Estimates, from a fitted model

For each compound: ML-estimated electron affinity [eV]; ML-estimated energy gap [electron volts]; ML-estimated Debye characteristic temperature [kelvins]; ML-estimated shear modulus [GPa]
RbSnBr3 (rubidium tin bromide): 3.34 2.2 130 7.8
BeAg2GeSe4: 4.30 2.0 220 19.6
RbSrBr3: 1.15 6.3 150 8.3
SrSe0.6O0.4: 1.28 3.6 260 31.2
Ge0.97Si0.03H5CBr3N2: 3.51 2.9 180 5.7
Zn0.7Sn1.3N2: 4.54 1.4 440 78
AsCs2F7: 2.13 6.6 150 5.7
KGa: 1.54 0.9 190 8.3
CFNPbTe: 3.31 2.5 150 12.0
Se2SnZn: 4.15 1.2 210 19.7
Br3NNd2: 2.85 3.0 190 18.8
Ba5Cd9P12Sn2: 3.09 1.0 260 30.7
Ag3C6K2LiN6 (P-31m): 2.64 3.9 190 8.3
BaCdHgTe3: 3.54 1.3 150 15.3
Br10Ge2Rb2Sn: 3.13 3.0 120 5.7
SnH5CCl3N2 (Amm2): 3.47 3.4 200 6.0
GaP0.1N0.9: 3.57 2.9 600 109
LuBr3 (lutetium bromide): 2.88 5.3 140 9.2
MgS8Zn6: 3.67 3.6 340 29.3
Cs2Se (cesium selenide): 0.47 3.3 110 5.8
F12SnTc2: 5.56 2.7 270 17.8
SnH5CI3As2: 3.83 1.5 140 5.6
Nb1.07O0.8S1.2: 4.90 0.58 310 42.0
Ca2MnP2: 2.36 1.3 370 36.0